| Formula | Space group | System | Method | Lattice contribution to the thermal diffusivity [mm²/s] |
|---|---|---|---|---|
| Ag2InGaTe2O2 | C2 | at 300 K | ML-r2SCAN+rVV10 | 0.45 |
| Ho(SeO3)Cl | P21/c | at 300 K | ML-r²SCAN | 1.17 |
| ordered Mg0.8Zn0.2Se | Cmc2_1 | temperature: 300 K | ML-r2SCAN+rVV10 | 7.7 |
| Zr3WS8 | C2 | temperature: 300 K | ML-r2SCAN+rVV10 | 4.9 |
| Ba2NdCu3O6 | P4/mmm | temperature: 300 K | ML-r2SCAN+U | 1.60 |
| Tl2PrCl5 | Pnma | at 300 K | ML-r2SCAN+rVV10 | 0.335 |
| Cs6LiPaSe4S5 | P-1 | temperature: 300 K | ML-r²SCAN | 0.41 |
| CsYZnS3 | Cmcm | temperature: 300 K | ML-r2SCAN+rVV10 | 1.58 |